Calculated results with some random noise added

| compound | symmetry | case | functional | remark | result |
|---|---|---|---|---|---|
| fluorite CaF2 | - | Y_Ca substitution paired with a H interstitial | approximate HSE06 | the host may rearrange around Y_Ca–H_i(-1); the host may rearrange around Y_Ca–H_i(-2) | transition level above valence band (-1/-2) 9.19 eV |
| ferroelectric orthorhombic HfO2 | - | F on O's site next to Sr on Hf's site | approximate HSE06 | the host may rearrange around F_O–Sr_Hf(+2); the host may rearrange around F_O–Sr_Hf(+1) | +2/+1 ionization level above the VBM 1.24 eV |
| 4H-SiC | - | complex of a vacancy on the Si sublattice and Ge on the Si sublattice at nearest-neighbour separation | approximate HSE06 | Ge_Si–v_Si(-4) may not be converged; Ge_Si–v_Si can rearrange into a lower defect; at or just beyond a band edge in HSE06 | -3/-4 level, VBM-referenced 2.9 eV |
| diamond-cubic Ge | Fd-3m | In on Ge's site next to N on Ge's site | approximate HSE06 | - | 0/-1 ionization level above the VBM 1.11 eV |